Predictions of a model fitted to DFT for materials that may not exist (not calculations)

| Formula | Functional | Remark | Reversible work of separation per unit interface area [J/m^2] |
|---|---|---|---|
| BL Sb₂TeSe₂ | ML-r2SCAN+rVV10 | this method failed a lab check | 0.31 |